Estimates, from a fitted model

For each compound: ML-estimated band gap energy [eV]; ML-estimated atomic volume [Å³]; ML-estimated thermal conductivity κ [W/(m K)]; ML-estimated Debye temperature [K]
Ir0.33Ga0.67P3O9 4.28 12.73 2.7 430
Mn₀.₀₄Pd₀.₉₆SeO₃ 2.50 15.03 4.6 220
CuHgSF 2.08 17.14 1.0 177
Y₂MgS₄ 3.31 24.2 3.4 311
N5H7 5.55 8.34 2.7 333
Eu₂PO₄ 2.45 14.61 2.5 356
orthorhombic K₂SnSe₀.₉S₀.₁O₆ (Pnn2, No. 34) 3.89 15.04 2.0 363
LaGd₂BrO₄ 4.96 17.63 2.2 306
BaY₂Se₃.₂S₀.₈ 2.39 27.9 1.5 249
CaTa₂.₉Nb₁.₁O₁₁ 3.92 12.77 2.2 414
SnSbBr₀.₅F₀.₅ 1.18 27.9 1.6 171
hexagonal Hg₂.₅₅Mg₀.₄₅AsSe₄Br (P6₃mc, No. 186) 2.03 27.1 0.33 147
Na₂Sn₂ZnSi₂S₈ 2.70 23.1 0.9 247
KSbAs₂S₆ 2.08 25.3 0.9 189
Ag₀.₆₅Bi₀.₄₅I₁.₂Cl₀.₈ 1.76 32.6 0.24 116
Al₀.₉In₀.₁N 4.96 10.90 19 820
Nb2MgSe6 0.67 22.2 2.5 219
In₂GeSe₀.₉₅S₀.₀₅ 0.60 28.4 2.0 213
MgHfCl₆ 5.44 25.4 1.6 200
MnSe1.9S0.1O6 2.94 13.89 2.1 307
Li₀.₉₂Ag₀.₀₈H₂BrO 4.89 13.34 1.0 265
La₄InSbS₈.₃Se₀.₇ 2.04 24.7 0.69 257
RbNd₀.₉Gd₀.₁Se₂ 2.89 32.0 1.6 208
BaRe₀.₇Mn₀.₃H₉ 2.98 10.31 1.9 282